To the reader: each result here is what a machine-learned model estimates the named functional would give, not a calculation or measurement. Some random noise has been added.

The ML-estimated hybrid DFT (HSE06) prediction for the capture energy (drop in energy on adding one neutral interstitial to the neutral cluster) of the defect in Ge (germanium) made by adding one Zn atom in an interstitial position to the Be4V cluster is 2.73 eV.
The table lists the ML-estimated hybrid DFT (HSE06) binding energy (neutral pair from neutral constituents, positive means attraction) for B on Ge's site next to Br on Si's site in zinc-blende SiGe (F-43m, an ordered alloy) as 1.35 eV.
With ML-estimated hybrid DFT (HSE06), the complex binding energy for neutral defects (isolated defects minus complex) for a S–Cd defect pair (S<sub>i</sub>–Cd<sub>Si</sub>) in diamond cubic elemental silicon is about 1.6 eV.
ML-estimated hybrid DFT (HSE06) | diamond-cubic Ge (Fd3̄m) containing interstitial Al attached to a vacancy decorated with four Be on adjacent substitutional sites | interstitial trapping energy (energy before capture minus energy after, neutral charge states throughout) | 3.3 eV
What does ML-estimated hybrid DFT (HSE06) give for the pair binding energy for neutral pair from neutral constituents (energy cost of separating the pair) of the nickel–nickel complex (Ni_Si–Ni_i) in zinc-blende SiGe (an ordered alloy)? 1.36 eV.
With the ML-estimated hybrid DFT (HSE06) functional, the sequential binding energy (energy with which the preformed neutral cluster holds one further neutral interstitial) for a vacant site bordered by four N in substitutional positions in diamond cubic silicon after capturing one Ti atom in an interstitial position works out to about 0.8 eV.
The pairing energy for neutral defects (> 0 is attractive) obtained with ML-estimated hybrid DFT (HSE06) for interstitial Au next to interstitial S in zinc-blende SiGe (F-43m, an ordered alloy) is 1.0 eV.
Using ML-estimated hybrid DFT (HSE06), we find that the attachment energy (one extra neutral interstitial joining a neutral cluster, positive if bound) for the complex formed when the Cr interstitial joins a vacancy with four Si on neighbouring lattice sites in diamond-cubic Ge (Fd-3m) is about 3.52 eV.
Question: For the Nb-C pair (Nb_Si–C_Ge) in zinc-blende SiGe (atomically ordered alloy), what is the binding energy Eb (> 0 is attractive) for neutral defects in ML-estimated hybrid DFT (HSE06)? Answer: about 1.4 eV.
What does ML-estimated hybrid DFT (HSE06) give for the total complex binding energy (summed formation energies of the neutral constituents minus that of the neutral cluster) of a vacancy decorated with three Se on adjacent substitutional sites in diamond-cubic Ge? 6.5 eV.
For the E_bind (> 0 is attractive) for neutral pair from neutral constituents for the (Zr_Ge–Na_i) defect complex in zinc-blende Si0.5Ge0.5 (an ordered alloy), the ML-estimated hybrid DFT (HSE06) value is 0.8 eV.
The ML-estimated hybrid DFT (HSE06) number for the binding energy for neutral pair from neutral constituents (positive means attraction) of the In_{Ge}–Pt_{i} pair in zinc-blende GeSi (F-43m, cubic, ordered alloy structure) is 1.3 eV.
